Estimates, from a fitted model

ML-estimated volume per atom [Å³]:
KBiGe2S6 = 25.0
CsMnH2SF4 = 16.17
Na4.9Li0.1CoHO4 = 13.37
NH7ZnC3O2Cl2 (Pna21, #33) = 11.75
Rb3PH14O11 = 11.23
CaBe2Co2 = 13.60
TaAg7Se6 = 22.6
K6Sn2TeCl18 = 28.5
GaCoBr4 = 28.9
CdP2H2SICl3 = 23.8
Ge10H7Br5O = 21.7
BaH5ClO3 = 11.82
Ti1.59Zr0.41InN = 14.83
Ca2P3Au = 20.8
SrLi2GeSe4 = 23.9
H6P2GeO9 = 10.06